Q: What does ML-r2SCAN give for La2SeF [R-3m, #166]?
A: The bulk modulus is 69 GPa.

Task: estimate the ML-r2SCAN result for SrPdAu2 [R-3m, #166].
Answer: estimated band gap 0.0 eV

Task: estimate the ML-r2SCAN with HSE06 band edges result for ScNi on 4H-SiC(0001) (remark: this method failed a lab check).
Answer: electron barrier 1.1 eV

Q: What does ML-r2SCAN+rVV10 give for YScSe2I2 [C2/m, #12] (300 K)?
A: The isotopically pure lattice thermal conductivity is 2.0 W/(m K).

Q: What does ML-LDA give for a neutral vacant Al site in MnPd8Al2 [C2/m, #12] (Al-rich conditions)?
A: The defect formation energy is 3.2 eV.

Task: estimate the ML-r2SCAN+rVV10 result for β-Li3Sb (110) with a B3 AlSb (110) overlayer, fit 3 (remark: this method failed a lab check).
Answer: work of separation 1.3 J/m²

Task: estimate the ML-r2SCAN result for Mg4Cu2B2Te7Se [P-43m].
Answer: electronic permittivity by r2SCAN 6.8

Task: estimate the ML-HSE06 result for Cs3YSm2S6 [C2/m] (remark: 4f levels left out).
Answer: estimated band gap 3.1 eV

Task: estimate the ML-r2SCAN result for RbBeAs [P-6m2, #187].
Answer: hole mass 0.5 m_e

Task: estimate the ML-r2SCAN result for ZnBe2Te3 [Imm2, #44] (temperature: 300).
Answer: mean lattice thermal conductivity with one isotope of each element at 300 K by the Boltzmann equation in r2SCAN 25 W/(m K)

Q: What does ML-r2SCAN with HSE06 band edges give for a RhGa contact on ZnTe (001) (remark: this method failed a lab check)?
A: The electron barrier is 1.2 eV.

Q: What does ML-r2SCAN+rVV10 give for non-crystalline Hf–Zn–O (20.9 at.% Hf, 18.6 at.% Zn and 60.5 at.% O) (remark: a learned potential made the glass)?
A: The density is 8.1 g/cm³.